Properties predicted by machine learning for known or invented materials (not first-principles results).

We ran ML-r²SCAN on the Au–Rh exchange defect in tetragonal Rh5AuIn4 (P4/mmm, No. 123) (charge: 0) and found that its energy to exchange two nearby atoms is 0.28 eV.
When the Pm-3m HoMg(110)/P-3m1 Mg3Nb6O11(01-12) interface is calculated with ML-r2SCAN+rVV10 with HSE06 band edges (remark: this method failed a lab check; 4f levels left out), the electron barrier is 0.44 eV.
We ran ML-r²SCAN on rhombohedral Ba3Dy4O9(01-12) (R32, No. 155) (from the bulk band edges) (remark: 4f levels left out) and found that its ionization potential is 4.16 eV.
We ran ML-GW (G0W0 from r2SCAN) on GeAsS (Pnna) and found that its estimated band gap is 2.85 eV.
When La4LuV6BiO24 (P-1) is calculated with ML-r2SCANh, the electronic permittivity is 4.13.
We ran ML-r2SCAN+rVV10 with HSE06 band edges on the P63/mmc Zr(0001)/P-3m1 BaMg2Sb2(0001) interface, coincidence cell 2 (remark: this method failed a lab check) and found that its electron barrier is 0.19 eV.
When the (001) surface of YGeO3 (P41212) (from the bulk band edges) is calculated with ML-HSE, the ionization potential is 6.14 eV.
We ran ML-r2SCAN with HSE06 band edges on Si on Ga's site in MgGa2GeN4 (I-42m) (remark: further charges may be stable) and found that its transition level above valence band (+1/0) is 3.46 eV.
When non-crystalline Se88In12 is calculated with ML-r2SCAN+rVV10 (remark: a learned potential made the glass), the Young's modulus is 16.3 GPa.
We ran ML-r2SCAN+rVV10 with HSE06 band edges on the I41/amd Sn(110)/R-3m Ge4As2Te7(0001) interface (remark: this method failed a lab check) and found that its electron barrier is 0.15 eV.
We ran ML-r2SCAN+U on Ba3Ta4(PO4)6 (P21) and found that its hole mass is 9.1 m_e.
When cubic PtIrCuAl (F-43m, No. 216) is calculated with ML-r²SCAN, the bulk modulus is 236 GPa.
We ran ML-r²SCAN on monoclinic Sc5HfN4(20-1) (C2/m, No. 12) and found that its work function is 3.43 eV.
When orthorhombic Ca2Ta4GaNO(131) (Cmcm, No. 63) is calculated with ML-r²SCAN, the work function is 3.47 eV.
We ran ML-r²SCAN on the W–AlGaAs2(001) interface and found that its interface energy is 2.07 J/m².
When P42/mnm MgSb2O6(100) on Fm-3m NiSi2(110) is calculated with ML-r2SCAN+rVV10 (remark: this method failed a lab check), the work of separation is 2.23 J/m².
We ran ML-r2SCAN+rVV10 on non-crystalline ZrO2-SiO2-HfO2 (18 mol% SiO2 and 11 mol% HfO2, balance ZrO2) (remark: a learned potential made the glass) and found that its density is 5.39 g/cm³.
We ran ML-r2SCAN+rVV10 on non-crystalline B0.86H0.14 (3.219 g/cc) (remark: a learned potential made the glass) and found that its formation energy is 0.27 eV/atom.
When orthorhombic Sr2MgZn3Ge4 (C222, No. 21) is calculated with ML-GGA-PBEsol, the estimated band gap is 0.00 eV.
We ran ML-r²SCAN on monoclinic Sr2MgWO6(100) (P21/c, No. 14) and found that its ionization potential is 5.97 eV.
We ran ML-r2SCAN+rVV10 on P4/nmm ZrSiS(001) on P4/mbm Mo3B2(201), fit 2 (remark: this method failed a lab check) and found that its work of separation is 1.58 J/m².
When non-crystalline Mg0.49Si0.4Ti0.11O1.23N0.18 is calculated with ML-HSE (remark: a learned potential made the glass), the estimated gap with tail states is 3.93 eV.
When the (100) surface of Cs16W7O29 (P1) (from the bulk band edges) is calculated with ML-r2SCAN+U, the ionization potential is 4.34 eV.
When crystalline PdC/amorphous Al2O3, interfacial oxygen 2 nm⁻² is calculated with ML-r²SCAN (remark: a learned potential made the glass; this method failed a lab check), the effective work function is 4.64 eV.
We ran ML-r²SCAN on hexagonal Mn6PtAs(10-10) (P-6m2, No. 187) and found that its surface energy is 1.15 J/m².
We ran ML-r2SCAN with HSE06 band edges on V on Zn's site in Cu2ZnSiTe2S2 (C2) (remark: further charges may be stable) and found that its transition level above valence band (+1/0) is 0.50 eV.
When a N(O) center in monoclinic ZrTa2Mn2SnO12 (C2/c, No. 15) is calculated with ML-HSE (remark: further charges may be stable), the transition level above valence band (0/-1) is 1.48 eV.
We ran ML-r2SCAN with HSE06 band edges on Fe on Zn's site in ZnAl2S4 (Fd-3m) (remark: further charges may be stable) and found that its transition level above valence band (+1/0) is 1.12 eV.
When rhombohedral Sr8As2Te5 (R-3m, No. 166) is calculated with ML-HSE06 with spin-orbit coupling, the estimated band gap is 1.66 eV.
We ran ML-HSE on monoclinic PdAl31Bi16Ga16 (C2, No. 5) and found that its estimated band gap is 0.00 eV.
When monoclinic C4H4MnSr8O2 (P21/c, No. 14) is calculated with ML-r2SCAN+rVV10, the estimated band gap is 0.32 eV.
We ran ML-r²SCAN on non-crystalline Si0.64Al0.3B0.06O1.69N0.09 (remark: a learned potential made the glass) and found that its static dielectric constant is 4.85.